Estimates for ideal, clean interfaces

Within ML-estimated r2SCAN+rVV10, Y(0001) on IrSi(011) (MnP structure) (remark: this method has passed no lab check, and failed one on pairs that react) is found to have a work of separation of 3.89 J m⁻².
tetragonal NbPd₃ (001)/cubic Cu₃NbSe₄ (100) was studied in ML-estimated r2SCAN+rVV10 (remark: this method failed a lab check: work of separation), where its work of separation equals 1.94 J m⁻².
hexagonal La (0001)/orthorhombic Pd₃Te₂ (021) was studied in ML-estimated r2SCAN+rVV10, where its work of separation equals 3.03 J m⁻².
CsCl-type TbZn (100)/monoclinic BiVO₄ (010) was studied in ML-estimated r2SCAN+rVV10 (remark: this method failed a lab check: work of separation), where its work of separation equals 3.6 J m⁻².
Within ML-estimated r2SCAN+rVV10, cubic Cu₃Au (100)/orthorhombic IrSi (101) is found to have a work of separation of 3.48 J m⁻².
I4/mcm Nb5Ge3(110) on Pm-3n V3Sn(110) was studied in ML-estimated r2SCAN+rVV10, where its work of separation equals 4.98 J m⁻².
Within ML-estimated r2SCAN+rVV10, Fm-3m Mg2Si(110) on Fm-3m KBr(110) is found to have a work of separation of 0.57 J m⁻².
Fd-3m ScNi2(110) on Pnma Co2Si(100) was studied in ML-estimated r2SCAN+rVV10, where its work of separation equals 4.95 J m⁻².
Within ML-estimated r2SCAN+rVV10, fcc Ag (110)/cubic ScAl₃ (110) is found to have a work of separation of 2.84 J m⁻².
cubic ZrMo₂ (110)/rhombohedral GaF₃ (01-12) was studied in ML-estimated r2SCAN+rVV10 (remark: this method failed a lab check: work of separation), where its work of separation equals 2.07 J m⁻².
rhombohedral LaCuO₃ (11-20)/cubic SrTiO₃ (110) was studied in ML-estimated r2SCAN+rVV10 (remark: this method failed a lab check: work of separation), where its work of separation equals 2.98 J m⁻².
Within ML-estimated r2SCAN+rVV10, orthorhombic Fe₃C (110)/rock-salt PaN (111) is found to have a work of separation of 4 J m⁻².
Within ML-estimated r2SCAN+rVV10, Al (001) bonded to diamond-structured C (110) (remark: this method failed its lab check) is found to have a work of separation of 4.17 J m⁻².
I-42m Cu2WS4(001) on P4/nmm TmOI(001) was studied in ML-estimated r2SCAN+rVV10, where its work of separation equals 0.25 J m⁻².
Within ML-estimated r2SCAN+rVV10, cubic LaRh₂ (110)/WC-type MoP (10-11) is found to have a work of separation of 3.47 J m⁻².
Within ML-estimated r2SCAN+rVV10, cubic YZn (100)/cubic ZrRh₃ (100) is found to have a work of separation of 4.3 J m⁻².